# Machine-learning estimates (not simulated directly)

When I4/mmm In(101) on Fd-3m ZrMo2(111) is calculated with ML-r2SCAN+rVV10, the shortest interfacial contact distance is 2.86 Å.
We ran ML-r2SCAN+rVV10 on a zinc orthostannate (100) [Imma] [spinel (110)]/niobium pentoxide (100) [C2/c] junction and found that its shortest interfacial contact distance is 1.96 Å.
When Ibam Ti6Ge5(010) on I4/mmm Bi2O2Se(112) is calculated with ML-r2SCAN+rVV10, the shortest interfacial contact distance is 1.85 Å.
We ran ML-r2SCAN+rVV10 on a TmTl(110) [Pm-3m]/bismuth ferrite (11-20) [R3c] junction and found that its shortest interfacial contact distance is 2.07 Å.
When R-3m Sr2NBr(10-11) on C2/m TaAs2(20-1) is calculated with ML-r2SCAN+rVV10, the shortest interfacial contact distance is 2.07 Å.
We ran ML-r2SCAN+rVV10 on a tungsten mononitride (10-12) [P-6m2]/rubidium bromide (100) [Fm-3m] junction and found that its shortest interfacial contact distance is 2.76 Å.
We ran ML-r2SCAN+rVV10 on a cadmium sulfide (11-20) [P63mc]/hafnium disulfide (0001) [P-3m1] junction and found that its shortest interfacial contact distance is 3.24 Å.
When a barium titanate (110) [P4mm]/cadmium cyanamide (11-20) [R-3m] junction is calculated with ML-r2SCAN+rVV10, the shortest interfacial contact distance is 2.15 Å.